ML estimates (not simulated directly).

With ML-HSE06, we obtain for monoclinic ordered KBa0.25Sr0.75Br3 (P21/m) an estimated band gap of 5.64 eV.
Calculations on orthorhombic Si2O(BO3)2 (Pnn2) with ML-HSE06 yield an estimated band gap of 7.61 eV.
Calculations on tetragonal Sc4Te7 (P-42m) with ML-HSE06 yield an estimated band gap of 0.00 eV.
Calculations on triclinic SrTiSi3O9 (P1) with ML-DD-r²SCANH with spin-orbit coupling yield an estimated band gap of 7.02 eV.
With ML-HSE06, we obtain for rhombohedral Sr3Al2Fe5O15 (R3) an estimated band gap of 1.15 eV.
With ML-HSE06, we obtain for trigonal RbYSnCl6 (P312) an estimated band gap of 4.73 eV.
Calculations on tetragonal La2SiO4U (P-4) with ML-HSE06 yield an estimated band gap of 0.74 eV.
With ML-HSE06, we obtain for triclinic CsTlZnB2O5 (P-1) an estimated band gap of 4.70 eV.